Rough figures, taken from calculations and perturbed at random

Compound; Space group; Case; Functional; Remark; Result
m-hafnium dioxide; -; defect pair of W incorporated on the Hf sublattice and Sn incorporated on the Hf sublattice; approximate HSE06 hybrid DFT; -; triple acceptor level (2−/3−) above Ev 5.5 eV
4H-carborundum; P63mc; defect pair of a vacant C site and B incorporated on the Si sublattice; approximate HSE06 hybrid DFT; -; donor level (1+/0) above Ev 2.06 eV
alpha-aluminium oxide; R-3c; defect pair of a vacant Al site and Hf incorporated on the Al sublattice; approximate HSE06 hybrid DFT; -; acceptor level (0/1−) above Ev 1.22 eV
molybdenite (molybdenum(IV) sulfide); P63/mmc; defect pair of a vacant S site and C incorporated on the S sublattice; approximate HSE06 hybrid DFT; -; acceptor level (0/1−) above Ev 0.8 eV
zinc-blende gallium monophosphide; F-43m; phosphorus–gallium divacancy; approximate HSE06 hybrid DFT; -; triple acceptor level (2−/3−) above Ev 2.4 eV
monoclinic indium gallium zinc oxide; P2/m; defect pair of a vacant O site and Sn incorporated on the Ga sublattice, an ordered alloy; approximate HSE06 hybrid DFT; -; transition level (3+/1+) above Ev 0.96 eV
α-quartz silicon(IV) oxide; -; defect pair of an O self-interstitial and an O self-interstitial; approximate HSE06 hybrid DFT; -; donor level (1+/0) above Ev 0.58 eV
MgO; Fm-3m; B on Mg's site next to a vacancy of O; approximate HSE06 hybrid DFT; B_Mg–v_O can rearrange into a lower defect; double donor level (2+/1+) above Ev 3.1 eV